All values below are estimates from a machine-learned model of what the named method would give, not calculations or measurements. Some random noise has been added.

The ML-predicted r2SCAN+rVV10 prediction for the work of separation (relaxed, with the impurity staying on whichever surface gives the lower energy) of the K (110)/YB6 (111) interface with 4.2e14 atoms/cm² of O (remark: this method has passed no lab check, and failed one on pairs that react) is about 1.5 J/m².
ML-predicted r2SCAN+rVV10 | Hf-ended HfB2 (0001) covered first with F at a dose of 9.4e14 cm^-2 and then with W (110) (remark: this method has passed no lab check, and failed one on pairs that react) | work of separation | 0.45 J/m²
The table lists the ML-predicted r2SCAN meta-GGA interfacial dopant segregation energy for the Zn interstitial at the interface of Si (001) with an overlayer of a-Sn0.6Zn0.4O1.6 (remark: an idealized interface; a learned potential made the glass) as -2.7 eV.
With ML-predicted HSE06 hybrid DFT, the pair binding energy (neutral defects, energy cost of separating the pair) for the Au_i–Mg_W pair in 2H-tungsten disulfide is about 1.35 eV.
Estimated impurity-modified work of separation for Pd (001) bonded to IrO2 (110) with Cl impurities at 1.0e15 cm⁻² in between (remark: not checked against measurements) (ML-predicted r2SCAN meta-GGA): 0.90 J/m².
Note on As at a site normally held by Si at the buried interface of V3Si-covered Si (110) (remark: an idealized interface): interface segregation energy (lowest-energy interface site minus semiconductor bulk site) with ML-predicted r2SCAN meta-GGA is about -1.23 eV.
Property: bulk-to-interface transfer energy (dopant energy at the best interface site minus that in the semiconductor); system: the Hf interstitial sitting between the ScCu film and the Si (001) surface (remark: an idealized interface); ML-predicted r2SCAN meta-GGA value: -2.76 eV.
What does ML-predicted HSE06 hybrid DFT give for the Eb (neutral defects, positive if bound) of a vacancy of Ge next to Pd on Si's site in zinc-blende SiGe (F-43m, an ordered alloy)? 2.2 eV.
For a single N interstitial at an interface site in the a-Al2Si2O7/Ge (001) stack (remark: an idealized interface; a learned potential made the glass), we find the ML-predicted r2SCAN meta-GGA segregation energy (dopant energy at the best interface site minus that inside the semiconductor) to be -0.4 eV.
In the case of an interstitial Co atom where Sr (fcc) meets Ge (001) (remark: an idealized interface), the segregation energy from ML-predicted r2SCAN meta-GGA is -1.2 eV.
Result for B on Ge's site next to F on Si's site in zinc-blende SiGe (F-43m, an ordered alloy), ML-predicted HSE06 hybrid DFT level, binding energy Eb (neutral defects, positive means attraction): 1.23 eV.
The ML-predicted HSE06 hybrid DFT prediction for the binding energy of the added interstitial of a cluster of two Bi substituted next to a vacancy in Si with Nb at an interstitial site attached (remark: all defects neutral) is 2.4 eV.
Here the bulk-to-interface segregation energy for one Co atom in an interstitial position in the interfacial region of V3Pt/Si (111) (remark: an idealized interface) is given by ML-predicted r2SCAN meta-GGA as -1.8 eV.
Evaluating the stepwise interstitial binding energy for diamond cubic Si (Fd-3m) containing Sc at an interstitial site attached to the vacancy-centred Se2V cluster (remark: all defects neutral) with ML-predicted HSE06 hybrid DFT gives 2.4 eV.
